Machine-learning estimates, not calculations

Within estimated HSE06, F replacing O adjacent to Li replacing La (FO–LiLa) in rhombohedral AlLaO3 (remark: shallow levels aren't counted) is found to have a (0/−1) CTL below the CBM of 4.79 eV.
Within ML-estimated HSE06, P replacing O adjacent to a H interstitial (P_O–H_i) in baddeleyite-type HfO2 (remark: shallow levels aren't counted) is found to have a (+2/0) CTL above the VBM of 2.28 eV.
La on Zr's site next to Mo on Si's site in ZrSiO4 (I41/amd) was studied in ML-predicted HSE06, where its binding energy of the complex (neutral defects, positive if bound) equals 3.84 eV.
Within ML-predicted HSE06, Sc replacing Ga adjacent to a Cu interstitial (Sc_Ga–Cu_i) in CuAu-type In0.5Ga0.5As (long-range-ordered alloy) is found to have a binding energy of the complex ((Sc_Ga–Cu_i) (q = +1) from Sc_Ga (q = 0) + Cu_i (q = +1), positive if bound) of 0.15 eV.
A Li interstitial adjacent to an O interstitial (Li_i–O_i) in zinc-blende SZn (F-43m) was studied in ML-predicted HSE06 (remark: shallow levels aren't counted), where its (+1/−1) CTL above the VBM equals 1.47 eV.
As replacing Ge adjacent to Ca replacing Ge (AsGe–CaGe) in α-quartz GeO2 was studied in estimated HSE06, where its binding energy of the complex ((As_Ge–Ca_Ge) (q = +2) from As_Ge (q = +1) + Ca_Ge (q = +1), positive if bound) equals 0.4 eV.
Cl_i diffusion in bixbyite O3Y2 (Ia-3) (+1 charge state) was studied in ML-r2SCAN, where its migration barrier equals 1.66 eV.
A K interstitial adjacent to a Na interstitial (K_i–Na_i) in hexagonal BN was studied in ML-predicted HSE06, where its binding energy of the complex ((K_i–Na_i) (q = 0) from K_i (q = +1) + Na_i (q = -1), positive if bound) equals 2.42 eV.
Within surrogate HSE06, C replacing Al adjacent to P replacing O (CAl–PO) in θ-Al2O3 (C2/m) is found to have a binding energy of the complex ((C_Al–P_O) (q = +4) from C_Al (q = +1) + P_O (q = +3), positive if bound) of 1.92 eV.
Within surrogate HSE06, Ca replacing Ga adjacent to a Cl interstitial (Ca_Ga–Cl_i) in monoclinic Ga2O3 (remark: shallow levels aren't counted) is found to have a (−1/−2) CTL above the VBM of 3.86 eV.
Ca on Ga's site next to interstitial N in wurtzite GaN (P63mc) was studied in ML-predicted HSE06 (remark: shallow levels aren't counted), where its (0/−1) CTL above the VBM equals 2.48 eV.
Within ML-HSE06, W on Al's site next to Zr on Al's site in wurtzite AlN (P63mc) (remark: shallow levels aren't counted) is found to have a (+4/+3) CTL above the VBM of 0.96 eV.
Within ML-HSE06, Au on C's site next to Sn on C's site in C (Fd-3m) is found to have a binding energy of the complex (neutral defects, positive if bound) of 2.8 eV.
Within ML-HSE06, Cl replacing O adjacent to W replacing Zr (ClO–WZr) in monoclinic O2Zr (P21/c) is found to have a binding energy of the complex ((Cl_O–W_Zr) (q = 0) from Cl_O (q = +1) + W_Zr (q = -1), positive if bound) of 0.8 eV.
Within estimated HSE06, Be replacing C adjacent to a Ni interstitial (Be_C–Ni_i) in 3C-CSi (remark: shallow levels aren't counted) is found to have a (+2/+1) CTL above the VBM of 0.07 eV.
Within estimated HSE06, P replacing As adjacent to W replacing Ga (PAs–WGa) in AsGa is found to have a binding energy of the complex ((P_As–W_Ga) (q = +2) from P_As (q = 0) + W_Ga (q = +2), positive if bound) of 0.01 eV.
F on P's site next to interstitial O in zinc-blende InP (F-43m) was studied in ML-HSE06, where its binding energy of the complex (neutral defects, positive if bound) equals 0.9 eV.
Within ML-predicted HSE06, an In substitutional adjacent to a N interstitial (In_Si–N_i) in Si is found to have a binding energy of the complex ((In_Si–N_i) (q = -1) from In_Si (q = -1) + N_i (q = 0), positive if bound) of 0.47 eV.
Interstitial C next to interstitial Mg in MgO (Fm-3m) was studied in surrogate HSE06 (remark: shallow levels aren't counted), where its (+2/+1) CTL above the VBM equals 3.36 eV.
As on N's site next to C on Si's site in beta-Si3N4 (P63/m) was studied in ML-HSE06, where its binding energy of the complex ((As_N–C_Si) (q = 0) from As_N (q = 0) + C_Si (q = 0), positive if bound) equals 2.06 eV.
Re migration by the interstitial mechanism in GaSb (F-43m) (zinc-blende, charge +3) was studied in ML-estimated HSE06, where its migration barrier equals 1.36 eV.
Within surrogate r2SCAN, In migration by the interstitial mechanism in BeO (P63mc) (wurtzite, charge +3) is found to have a migration barrier of 1.97 eV.
Ag replacing In adjacent to Si replacing Zn (AgIn–SiZn) in GaInO4Zn (P2/m) (long-range-ordered alloy) was studied in ML-predicted HSE06, where its binding energy of the complex (neutral defects, positive if bound) equals 5.19 eV.
Ca on Si's site next to a vacancy of N in Si2N2O (Cmc21) was studied in estimated HSE06 (remark: shallow levels aren't counted), where its (−1/−2) CTL above the VBM equals 5.09 eV.